Machine-learning estimates:

Ag2 Au4 Ca1 Mg1 in R3̄m by ML-r²SCAN -> plasma frequency 6.33 eV
Ir1 S3 Sc6 in P2₁/m by ML-r²SCAN -> plasma frequency 1.71 eV
Ga2 Y3 Zr1 in Cmmm by ML-r²SCAN -> plasma frequency 2.61 eV
Al2 Er3 Fe3 Ga1 in Amm2 by ML-r²SCAN -> plasma frequency 2.02 eV
Ga5 Mg2 Zn3 in Ibam by ML-r²SCAN -> plasma frequency 5.94 eV
Ni2 Pu1 Si2 in I4/mmm by ML-r²SCAN -> plasma frequency 2.99 eV
Ga1 Hf1 O1 in Cm by ML-r²SCAN -> plasma frequency 4.17 eV
Ca2 Ge4 Pt3 Sc1 in P4̄m2 by ML-r²SCAN -> plasma frequency 4.19 eV
Fe2 Rh1 in Cmmm by ML-r²SCAN -> plasma frequency 5.44 eV
Mn1 Nb2 Se3 Te6 Ti2 in Pm by ML-r²SCAN -> plasma frequency 1.48 eV
Cu2 Pt1 in C2/m by ML-r²SCAN -> plasma frequency 5.69 eV
Fe1 Ge1 Y2 in Amm2 by ML-r²SCAN, from the Fermi surface -> mean plasma frequency 1.89 eV